{"compound": "orthorhombic CaAsO", "space_group": "#44", "method": "ML-r2SCAN meta-GGA", "Ranganathan–Ostoja-Starzewski anisotropy index": 2.66}
{"compound": "Zr2Ru3Sn", "space_group": "P4/mmm", "method": "ML-r2SCAN meta-GGA", "Ranganathan–Ostoja-Starzewski anisotropy index": 0.215}
{"compound": "trigonal La2Mg4SiNi2P5", "space_group": "#156", "method": "ML-r2SCAN meta-GGA", "Ranganathan–Ostoja-Starzewski anisotropy index": 0.167}
{"compound": "rhombohedral GaCaO2", "space_group": "#166", "method": "ML-r²SCAN+U", "Ranganathan–Ostoja-Starzewski anisotropy index": 0.89}
{"compound": "hexagonal Ca2MnFeAs2O", "space_group": "#194", "method": "ML-r²SCAN+rVV10", "Ranganathan–Ostoja-Starzewski anisotropy index": 0.219}
{"compound": "tetragonal V8AlNi3", "space_group": "#123", "method": "ML-r2SCAN meta-GGA", "Ranganathan–Ostoja-Starzewski anisotropy index": 0.43}
{"compound": "monoclinic Nd(OH)2Cl (neodymium dihydroxychloride)", "space_group": "#11", "method": "ML-r2SCAN meta-GGA", "Ranganathan–Ostoja-Starzewski anisotropy index": 0.78}
{"compound": "monoclinic La4CaCu3", "space_group": "#6", "method": "ML-r2SCAN meta-GGA", "Ranganathan–Ostoja-Starzewski anisotropy index": 0.71}
{"compound": "SrPtSn2Si", "space_group": "I4mm", "method": "ML-r2SCAN meta-GGA", "Ranganathan–Ostoja-Starzewski anisotropy index": 0.062}
{"compound": "tetragonal Y2TbAg3", "space_group": "#123", "method": "ML-r2SCAN meta-GGA", "Ranganathan–Ostoja-Starzewski anisotropy index": 0.090}
{"compound": "Ca18HfGa15Ag9Rh3", "space_group": "Cmmm", "method": "ML-r2SCAN meta-GGA", "Ranganathan–Ostoja-Starzewski anisotropy index": 0.33}
{"compound": "tetragonal TiRu2Ge3", "space_group": "#123", "method": "ML-r2SCAN meta-GGA", "Ranganathan–Ostoja-Starzewski anisotropy index": 1.35}
{"compound": "V5ZnAl4", "space_group": "P4/mmm", "method": "ML-r2SCAN meta-GGA", "Ranganathan–Ostoja-Starzewski anisotropy index": 1.70}
{"compound": "tetragonal Sr7Y15Al3Ru14", "space_group": "#82", "method": "ML-r2SCAN meta-GGA", "Ranganathan–Ostoja-Starzewski anisotropy index": 0.45}
{"compound": "monoclinic CaGa4", "space_group": "#12", "method": "ML-r2SCAN meta-GGA", "Ranganathan–Ostoja-Starzewski anisotropy index": 1.17}
{"compound": "rhombohedral VFeCo2P2", "space_group": "#160", "method": "ML-r2SCAN meta-GGA", "Ranganathan–Ostoja-Starzewski anisotropy index": 0.096}
{"compound": "monoclinic Li3BeC2", "space_group": "#8", "method": "ML-r2SCAN meta-GGA", "Ranganathan–Ostoja-Starzewski anisotropy index": 1.88}
{"compound": "cubic Sc3Ni4Sn4", "space_group": "#217", "method": "ML-r2SCAN meta-GGA", "Ranganathan–Ostoja-Starzewski anisotropy index": 0.36}
{"compound": "hexagonal Y5In5Si", "space_group": "#187", "method": "ML-r2SCAN meta-GGA", "Ranganathan–Ostoja-Starzewski anisotropy index": 0.45}
{"compound": "hexagonal Y3NiSb2Al3", "space_group": "#189", "method": "ML-r2SCAN meta-GGA", "Ranganathan–Ostoja-Starzewski anisotropy index": 0.52}
{"compound": "tetragonal Li3Fe2Te5Pt5", "space_group": "#123", "method": "ML-r2SCAN meta-GGA", "Ranganathan–Ostoja-Starzewski anisotropy index": 0.81}
{"compound": "BaNi2(PO4)2", "space_group": "P-3", "method": "ML-r²SCAN+U", "Ranganathan–Ostoja-Starzewski anisotropy index": 0.62}
{"compound": "triclinic C18H12O14Lu2", "space_group": "#2", "method": "ML-r²SCAN+rVV10", "Ranganathan–Ostoja-Starzewski anisotropy index": 6.0}
{"compound": "Mn3TiO8", "space_group": "Cmc21", "method": "ML-r²SCAN+U", "Ranganathan–Ostoja-Starzewski anisotropy index": 0.59}
{"compound": "TeSeS2O9", "space_group": "Cc", "method": "ML-r2SCAN meta-GGA", "Ranganathan–Ostoja-Starzewski anisotropy index": 1.91}
{"compound": "tetragonal ScTiNi6", "space_group": "#123", "method": "ML-r2SCAN meta-GGA", "Ranganathan–Ostoja-Starzewski anisotropy index": 0.61}
{"compound": "hexagonal Co3IrAl3Sn2", "space_group": "#189", "method": "ML-r2SCAN meta-GGA", "Ranganathan–Ostoja-Starzewski anisotropy index": 0.50}
{"compound": "monoclinic Rb9Na6Li3Nb4Te11O44", "space_group": "#4", "method": "ML-r2SCAN meta-GGA", "Ranganathan–Ostoja-Starzewski anisotropy index": 0.42}
{"compound": "orthorhombic Lu2OF4", "space_group": "#26", "method": "ML-r2SCAN meta-GGA", "Ranganathan–Ostoja-Starzewski anisotropy index": 0.52}
{"compound": "trigonal Y8V3", "space_group": "#150", "method": "ML-r2SCAN meta-GGA", "Ranganathan–Ostoja-Starzewski anisotropy index": 0.224}
{"compound": "CrThSe3", "space_group": "Pnma", "method": "ML-r2SCAN meta-GGA", "Ranganathan–Ostoja-Starzewski anisotropy index": 0.33}
{"compound": "orthorhombic BaLaPt2Al4", "space_group": "#38", "method": "ML-r2SCAN meta-GGA", "Ranganathan–Ostoja-Starzewski anisotropy index": 1.03}